Crystal; Symmetry; Theory; Wavelength (dip in reflectance) [nm]
Ir2AlC2; I4/mmm; ML-DFT (r2SCAN); 537